Co$_3$Ag$_3$Ru$_2$Cl$_{10}$F$_6$ in C2/c, No. 15 | ML-r2SCAN+U | electron effective mass 24.3 m_e
Sr$_3$P$_4$ in Fdd2, No. 43 | ML-r2SCAN+rVV10 | electron effective mass 0.69 m_e
C$_{14}$H$_{10}$BrMnN$_2$O$_3$S in P$\bar{1}$, No. 2 | ML-r2SCAN+rVV10 | electron effective mass 10.2 m_e
MnZn2Ni2F14 in C2 | ML-r2SCAN+U | electron effective mass 8.5 m_e
Sb$_6$MnSe$_{10}$ in R$\bar{3}$m, No. 166 | ML-r2SCAN+rVV10 | electron effective mass 0.209 m_e
Mg$_2$(PO$_4$)Cl in Pna2$_1$, No. 33 | ML-r2SCAN | electron effective mass 0.45 m_e
CsInZn$_2$Cl$_8$ in C2/m, No. 12 | ML-r2SCAN+U+rVV10 | electron effective mass 0.68 m_e
Ba8AgP5 in P1 | ML-r2SCAN+rVV10 | electron effective mass 1.77 m_e
RbCdInSe$_3$ in C2/c, No. 15 | ML-r2SCAN+rVV10 | electron effective mass 0.208 m_e
Ca2TmIn5Se8S3 in P-1 | ML-r2SCAN+rVV10 | electron effective mass 0.266 m_e
Li3V5O10 in P-1 | ML-r2SCAN+U | electron effective mass 6.7 m_e
CdMnS$_2$ in R3m, No. 160 | ML-r2SCAN | electron effective mass 0.29 m_e
Sr$_7$H$_{12}$F$_2$ in P$\bar{6}$, No. 174 | ML-r2SCAN | electron effective mass 3.0 m_e
Bi$_2$ScO$_4$Cl in P4/mmm, No. 123 | ML-r2SCAN | electron effective mass 0.31 m_e
C$_9$H$_{14}$BrNO in Cc, No. 9 | ML-r2SCAN+rVV10 | electron effective mass 6.0 m_e
Rb$_2$PbAs$_2$O$_6$ in C2/m, No. 12 | ML-r2SCAN | electron effective mass 0.75 m_e
YCoIrO$_6$ in P6$_3$/mmc, No. 194 | ML-r2SCAN | electron effective mass 3.4 m_e
CaSr$_2$In$_2$As$_4$ in P$\bar{1}$, No. 2 | ML-r2SCAN+rVV10 | electron effective mass 0.199 m_e
Zn2HfGeO6 in R3 | ML-HSE06 with spin-orbit coupling where it matters | electron effective mass 0.34 m_e
ZnHg$_2$F$_4$ in I4$_1$/a, No. 88 | ML-r2SCAN | electron effective mass 0.66 m_e
Ba3SiO4(O2) in P42mc | ML-r2SCAN | electron effective mass 1.51 m_e
Mg$_2$Zn$_3$Te$_5$As$_8$S$_{10}$ in P1, No. 1 | ML-r2SCAN | electron effective mass 0.60 m_e
Li$_4$Sc$_4$Po$_7$S in R$\bar{3}$m, No. 166 | ML-r2SCAN+rVV10 | electron effective mass 0.63 m_e
LiPbP3O9 in P-1 | ML-r2SCAN | electron effective mass 1.49 m_e
BaHF$_3$ in P2$_1$/m, No. 11 | ML-r2SCAN+rVV10 | electron effective mass 0.57 m_e
Sc$_4$GaN$_5$ in Cmc2$_1$, No. 36 | ML-HSE06 with spin-orbit coupling where it matters, over all directions | electron effective mass 0.44 m_e
NaCrTe$_2$S$_6$ in P2$_1$/c, No. 14 | ML-r2SCAN | electron effective mass 1.52 m_e
Sr4As2Se in I41/amd | ML-r2SCAN+rVV10 | electron effective mass 0.32 m_e
Ca$_5$ZnN$_4$ in Pmmn, No. 59 | ML-r2SCAN | electron effective mass 0.36 m_e
LiGe3P3 in Pmc21 | ML-r2SCAN | electron effective mass 0.40 m_e
Mn$_2$Cr$_2$AsWO$_9$ in P2$_1$/c, No. 14 | ML-r2SCAN+U | electron effective mass 2.51 m_e
Rb$_5$Tl$_5$Se$_3$Cl$_4$ in I4/mmm, No. 139 | ML-r2SCAN+rVV10 | electron effective mass 0.39 m_e